Ho3TiOs8 in I4/mmm was studied in ML-r²SCAN, where its resistivity–mean free path product along the worst axis equals 19.7 ×10⁻¹⁶ Ω m².
Rh2HfZn in I4/mmm was studied in ML-r²SCAN, where its resistivity–mean free path product along the worst axis equals 37.0 ×10⁻¹⁶ Ω m².